Surrogate-model predictions for possibly hypothetical materials.

Compound & Space group & Method & Result \\
\hline
Ca2Se3Sr & #113 & ML-r2SCAN+rVV10 & valence-band hole effective mass 0.9 mₑ \\
BrCuHgTe & #55 & ML-r²SCAN & valence-band hole effective mass 1.1 mₑ \\
Sr5Sc3O12Cl & P63 & ML-r2SCAN+U & valence-band hole effective mass 8 mₑ \\
Pd3S6Sc2 & #217 & ML-r2SCAN+rVV10 & valence-band hole effective mass 2.4 mₑ \\
AcSSeTl & #160 & ML-r2SCAN+rVV10 & valence-band hole effective mass 0.5 mₑ \\
I4Nb2SeTe3 & #1 & ML-r2SCAN+rVV10 & valence-band hole effective mass 2.1 mₑ \\
Fr2O & #166 & ML-r2SCAN+rVV10 & valence-band hole effective mass 2.3 mₑ \\
ZnMoO4 & P2/m & ML-r²SCAN & valence-band hole effective mass 2.0 mₑ \\
GaO3PTe & #1 & ML-r²SCAN & valence-band hole effective mass 1.9 mₑ \\
CdH2S2 & #12 & ML-r2SCAN+rVV10 & valence-band hole effective mass 1.3 mₑ \\
BaCl2·2H2O & #14 & ML-r²SCAN & valence-band hole effective mass 4 mₑ \\
AgGe2S14Y6 & #1 & ML-r²SCAN & valence-band hole effective mass 5 mₑ \\
CeN2Zn & #62 & ML-r²SCAN & valence-band hole effective mass 1.1 mₑ \\
Bi4BrF13 & #82 & ML-r²SCAN & valence-band hole effective mass 12 mₑ \\
Al4Bi2Ca2O11 & #227 & ML-r2SCAN, averaged at 300 K, over all directions & ⟨mh*⟩ 2.8 mₑ \\
ordered Mg0.25Hg0.5Zn0.25Se & #52 & ML-HSE06 with spin-orbit coupling where it matters, averaged at 300 K, over all directions & average effective mass of holes with the HSE06 hybrid functional 0.8 mₑ \\